compound & method & grain-boundary segregation free energy ΔG$_{seg}$ [eV] \\
\hline
rhenium in platinum at 400 K & ML-r2SCAN meta-GGA & -0.03 \\
fluorine in aluminum at 550 K & ML-r2SCAN meta-GGA & -0.76 \\
antimony in copper at 700 K & ML-r2SCAN meta-GGA & -0.72 \\
Hg in Co at 550 K & ML-r2SCAN meta-GGA & -0.72 \\
oxygen in copper at 500 K & ML-r2SCAN meta-GGA & -0.87 \\
gallium in gold at 700 K & ML-r2SCAN meta-GGA & -0.29 \\
antimony in rhodium at 450 K & ML-r2SCAN meta-GGA & -0.70 \\
bismuth in silver at 600 K & ML-r2SCAN meta-GGA & -0.33 \\